Predictions of a model fitted to DFT.

In0.1875Al0.3125Ga0.5As/In0.125Ga0.875As0.5P0.5, pseudomorphic on Ge(110) by ML-HSE06 + SOC (remark: this method failed a lab check) → electron barrier from In0.1875Al0.3125Ga0.5As into In0.125Ga0.875As0.5P0.5 -0.07 eV
Si0.96875Ge0.03125/AlAs0.6875P0.3125 on Si0.5Ge0.5(001) by ML-HSE06 + SOC (remark: this method failed a lab check) → electron barrier from Si0.96875Ge0.03125 into AlAs0.6875P0.3125 0.37 eV